formula	space group	method	interband contribution to ε2 at 2 eV
Hf3Au12Ag	P4/mmm	ML-DFT (r2SCAN)	16.1